Estimates, from a fitted model

# ML-estimated room-temperature thermal conductivity [W/(m K)]; ML-estimated highest optical phonon frequency [cm⁻¹]; ML-estimated bulk modulus [GPa]; ML-estimated tensile modulus [GPa]
KNaO: 2.67, 314, 40.5, 51
Gd4Ag3Te6Bi3S6: 0.56, 257, 46.1, 51
RbBS2.4Se0.6 (P2_1/c): 1.03, 967, 16.0, 20.7